Surrogate-model predictions

According to surrogate r2SCAN+rVV10, a cubic La(111)/Au(110) junction has a work of interfacial separation of 3.36 J/m². At the surrogate r2SCAN+rVV10 level, a PtSi(011)/Cu₆Sn₅(001) junction shows a work of interfacial separation of 2.07 J/m². According to surrogate r2SCAN+rVV10, a TaNi₂(001)/Mg(0001) junction has a work of interfacial separation of 3.11 J/m². At the surrogate r2SCAN+rVV10 level, P4/mmm FePt(001) on Cc Cu2GeSe3(010) (remark: this method failed a lab check: work of separation) shows a work of interfacial separation of 2.73 J/m². According to surrogate r2SCAN+rVV10, F-43m ZnS(100) on Pm-3m Rb3AuO(110) has a work of interfacial separation of 0.83 J/m². According to surrogate r2SCAN+rVV10, a CoSi(100)/V₈N(100) junction has a work of interfacial separation of 4.92 J/m². At the surrogate r2SCAN+rVV10 level, Fm-3m PbF2(110) on Pnma SrSnO3(001) shows a work of interfacial separation of 0.97 J/m². According to surrogate r2SCAN+rVV10, a Fe(110)/TiRe(111) junction has a work of interfacial separation of 4.41 J/m². At the surrogate r2SCAN+rVV10 level, a TbHg(100)/CaTiO₃(010) junction (remark: this method failed a lab check: work of separation) shows a work of interfacial separation of 2.8 J/m². At the surrogate r2SCAN+rVV10 level, P63/mmc PtSn(10-10) on Pnma PtSi(101) shows a work of interfacial separation of 1.83 J/m². At the surrogate r2SCAN+rVV10 level, P42/mnm MgSb2O6(100) on P4/nmm SrHBr(001) shows a work of interfacial separation of 0.34 J/m². According to surrogate r2SCAN+rVV10, a Bi₂Ir₂O₇(100)/MgAu(100) junction has a work of interfacial separation of 3.24 J/m². At the surrogate r2SCAN+rVV10 level, Fm-3m TbTe(100) on P63cm YInO3(10-10) (remark: this method failed a lab check: work of separation) shows a work of interfacial separation of 1.38 J/m². At the surrogate r2SCAN+rVV10 level, a TaSi₂(101̄0)/CdGeAs₂(110) junction (remark: this method failed a lab check: work of separation) shows a work of interfacial separation of 1.95 J/m². According to surrogate r2SCAN+rVV10, Fm-3m Cs2TeBr6(100) on P63mc GaN(11-20) has a work of interfacial separation of 0.28 J/m². According to surrogate r2SCAN+rVV10, a PrCd(100)/YSb(100) junction has a work of interfacial separation of 1.41 J/m². According to surrogate r2SCAN+rVV10, Pm-3m HoRh(110) on Im-3m Li(100) has a work of interfacial separation of 1.67 J/m². According to surrogate r2SCAN+rVV10, a Nb(111)/YGa₂(0001) junction has a work of interfacial separation of 3.16 J/m². At the surrogate r2SCAN+rVV10 level, a PtCoO₂(0001)/Mo₂B(101) junction shows a work of interfacial separation of 6.03 J/m². At the surrogate r2SCAN+rVV10 level, P4/nmm ZrSiS(001) on Pnma CuSbS2(001) (remark: this method failed a lab check: work of separation) shows a work of interfacial separation of 0.35 J/m². According to surrogate r2SCAN+rVV10, a HfMo₂(100)/NaCl(100) junction (remark: this method failed a lab check: work of separation) has a work of interfacial separation of 0.85 J/m². At the surrogate r2SCAN+rVV10 level, Fm-3m MgO(100) on I4/mmm Ba2SnO4(001) shows a work of interfacial separation of 0.79 J/m². According to surrogate r2SCAN+rVV10, Pmmn Ag3Sn(001) on Cmcm Zr3AlN(001) has a work of interfacial separation of 2.26 J/m². According to surrogate r2SCAN+rVV10, I41md NbP(001) on C2/c BiVO4(010) (remark: this method failed a lab check: work of separation) has a work of interfacial separation of 2.76 J/m².